1. orthorhombic La6MgGe2 (Immm, No. 71), V(La)⁰ center, La-rich: ML-r²SCAN formation energy 1.30 eV
2. orthorhombic Hf4GaN2 (Cmcm, No. 63), V(N)⁰ center, N-rich: ML-r²SCAN formation energy 4.17 eV
3. Zr3Mn2V3O15 (R-3m), neutral Zr vacancy, Zr-rich: ML-r²SCAN formation energy 9.70 eV
4. cubic TiWMnFe (F-43m, No. 216), V(Ti)⁰ center, Ti-rich: ML-r²SCAN formation energy 2.98 eV
5. cubic Zr3NbAs4 (Pm-3m, No. 221), V(Zr)⁰ center, Zr-rich: ML-r²SCAN formation energy 1.29 eV
6. Na4NdDy3Te8 (R-3m), neutral Nd vacancy, Nd-rich: ML-r2SCAN+rVV10 formation energy 7.12 eV
7. tetragonal Ba2SrMgO (P4/mmm, No. 123), V(Sr)⁰ center, Sr-rich: ML-r²SCAN formation energy 1.19 eV
8. Sr2CuBiO3S (P4/nmm), neutral Cu vacancy, Cu-rich: ML-r²SCAN formation energy 0.04 eV